Values estimated by a neural network for materials that may not exist.

Calculations on SmFeRu (space group P4/nmm, no. 129) with ML-DFT (r2SCAN) yield a plasma energy of 2.73 eV.